Estimates for ideal, clean interfaces

At the ML-predicted r2SCAN+rVV10 level, P4/mmm CuAu(101) on Pnma Ca2Ge(100) (remark: this method failed a lab check: work of separation) shows a work of separation of 1.58 J/m².
At the ML-predicted r2SCAN+rVV10 level, a Zr(0001) coating on MoN(101̄1) (δ-MoN type) (remark: this method has passed no lab check, and failed one on pairs that react) shows a work of separation of 4.5 J/m².
At the ML-predicted r2SCAN+rVV10 level, tetragonal AgInS₂(110)/tetragonal InGaP₂(112) [zincblende (110)] shows a work of separation of 1.45 J/m².
According to ML-predicted r2SCAN+rVV10, Au(001) on Al-ended Ti3AlC2(0001) (312 MAX structure) (remark: this method has passed no lab check, and failed one on pairs that react) has a work of separation of 3.15 J/m².
At the ML-predicted r2SCAN+rVV10 level, rhombohedral CuGaO₂(011̄2)/rhombohedral KSmS₂(0001) shows a work of separation of 0.28 J/m².
According to ML-predicted r2SCAN+rVV10, hexagonal WN(101̄0)/cubic GaAs(100) (remark: this method failed a lab check: work of separation) has a work of separation of 0.76 J/m².
At the ML-predicted r2SCAN+rVV10 level, orthorhombic HfSi(110)/tetragonal FePd(001) shows a work of separation of 4.25 J/m².
According to ML-predicted r2SCAN+rVV10, cubic Ir(100)/TaN(112̄0) [P6̄2m] has a work of separation of 3.31 J/m².
At the ML-predicted r2SCAN+rVV10 level, P63/mmc LiO(10-10) on R-3m Ba2NF(01-12) shows a work of separation of 0.72 J/m².
At the ML-predicted r2SCAN+rVV10 level, a Cr(110) coating on B-terminated VB₂(0001) (aluminium diboride type) (remark: this method has passed no lab check, and failed one on pairs that react) shows a work of separation of 5.26 J/m².
According to ML-predicted r2SCAN+rVV10, cubic LaNi₂(100)/α-Ti₃SiC₂(0001) has a work of separation of 3.84 J/m².
According to ML-predicted r2SCAN+rVV10, CuAu-type NbIr(100)/rhombohedral NaYS₂(0001) (remark: this method failed a lab check: work of separation) has a work of separation of 0.96 J/m².
At the ML-predicted r2SCAN+rVV10 level, R-3 CaPdF6(01-12) on Cmc21 Ge2ON2(110) shows a work of separation of 1.08 J/m².
According to ML-predicted r2SCAN+rVV10, orthorhombic CoB(110)/cubic HoTe(100) has a work of separation of 2.3 J/m².
At the ML-predicted r2SCAN+rVV10 level, orthorhombic CoB(210)/cubic ScAl₃(110) shows a work of separation of 3.17 J/m².
At the ML-predicted r2SCAN+rVV10 level, a W(110) coating on ZrSi(111) (FeB type) (remark: this method has passed no lab check, and failed one on pairs that react) shows a work of separation of 4.31 J/m².